# Neural-network predictions for real and hypothetical materials (not simulated directly)

rhombohedral S7Si4Sn [R3] / ML-DFT (r2SCAN) / refractive index anisotropy (Δn) 0.224
cubic sodium chloride [Fm-3m] / ML-DFT (r2SCAN) / refractive index anisotropy (Δn) 0.000
tetragonal Ca3SnTe4 [P4/mmm] / ML-r²SCAN and r²SCAN+rVV10 / refractive index anisotropy (Δn) 1.010
Hf2ZrO6 [P21/c] / ML-r²SCAN, of the electrons alone, at long wavelengths / refractive index anisotropy (Δn) 0.078
hexagonal Al16Mg9Ni3O36 [P63] / ML-r²SCAN, of the electrons alone, at long wavelengths / refractive index anisotropy (Δn) 0.016
tetragonal O8SiZr3 [I-42m] / ML-DFT (r2SCAN) / refractive index anisotropy (Δn) 0.066
orthorhombic BeSe2Zn [Pna21] / ML-DFT (r2SCAN) / refractive index anisotropy (Δn) 0.041
orthorhombic S7Sc4Sr [Pmn21] / ML-hybrid DFT (HSE06) / refractive index anisotropy (Δn) 0.103
trigonal Ba3KO6 [P-3m1] / ML-DFT (r2SCAN) / refractive index anisotropy (Δn) 0.086
monoclinic magnesium nitride [C2/m] / ML-DFT (r2SCAN) / refractive index anisotropy (Δn) 0.088
hexagonal lithium carbonate [P63/mmc] / ML-hybrid DFT (HSE06) / refractive index anisotropy (Δn) 0.185
trigonal O3Rb2Se [P-3m1] / ML-DFT (r2SCAN) / refractive index anisotropy (Δn) 0.073
SnH5C2AsO3 [Cc] / ML-hybrid DFT (HSE06) / refractive index anisotropy (Δn) 0.074
HfSi7O16 [Immm] / ML-HSE06, of the electrons alone, at long wavelengths / refractive index anisotropy (Δn) 0.034
CdMn2SnO6 [R3] / ML-hybrid DFT (HSE06) / refractive index anisotropy (Δn) 0.073
monoclinic BaCaCuO3 [C2/m] / ML-DFT (r2SCAN) / refractive index anisotropy (Δn) 0.400
cubic BCdO3Rb [P213] / ML-hybrid DFT (HSE06) / refractive index anisotropy (Δn) 0.007
orthorhombic Ca5O14Te3 [Immm] / ML-DFT (r2SCAN) / refractive index anisotropy (Δn) 0.027
rhombohedral Ra3S9W2 [R-3m] / ML-r²SCAN+U, of the electrons alone, at long wavelengths / refractive index anisotropy (Δn) 0.081
monoclinic Cu2Na2Si4Te11 [P21/c] / ML-r²SCAN and HSE06 / refractive index anisotropy (Δn) 0.389
rhombohedral Ba3Nb2O9V [R-3] / ML-r²SCAN+U and HSE06 / refractive index anisotropy (Δn) 0.055
orthorhombic BaSc2Te4 [Pnma] / ML-r²SCAN and r²SCAN+rVV10 / refractive index anisotropy (Δn) 0.163
orthorhombic La2O4Zn [Cmce] / ML-hybrid DFT (HSE06) / refractive index anisotropy (Δn) 0.076
rhombohedral GaMg2O6Sb [R3] / ML-DFT (r2SCAN) / refractive index anisotropy (Δn) 0.012
orthorhombic Ag2AsCa2P [Pmma] / ML-r²SCAN and r²SCAN+rVV10 / refractive index anisotropy (Δn) 0.423
cubic Ni3Sb4Th3 [I-43d] / ML-hybrid DFT (HSE06) / refractive index anisotropy (Δn) 0.000
VWSbO6 [C2] / ML-DFT (r2SCAN) / refractive index anisotropy (Δn) 0.213
monoclinic As2F28SrTiY4 [Cc] / ML-hybrid DFT (HSE06) / refractive index anisotropy (Δn) 0.007
monoclinic Ca7Ge3In4O19 [P21] / ML-DFT (r2SCAN) / refractive index anisotropy (Δn) 0.012
monoclinic Al2CaO6Si [P21/c] / ML-r²SCANh, of the electrons alone, at long wavelengths / refractive index anisotropy (Δn) 0.023
monoclinic O8V3Zn2 [C2/m] / ML-hybrid DFT (HSE06) / refractive index anisotropy (Δn) 0.439
cubic ordered AlSb0.75P0.25 [P-43m] / ML-r²SCAN and r²SCAN+rVV10 / refractive index anisotropy (Δn) 0.000